# Predictions of a model fitted to DFT for materials that may not exist (not calculations)

Q: What does ML-r2SCAN+rVV10 give for Br₄CaLi₂ (R3m, no. 160)?
A: The electron effective mass is 0.63 m₀.